amorphous B0.8Si0.2O1.6 on 4H-SiC
functional: ML-r2SCAN with hybrid band edges
remark: a learned potential made the glass; this method failed a lab check
electron barrier: 3.73 eV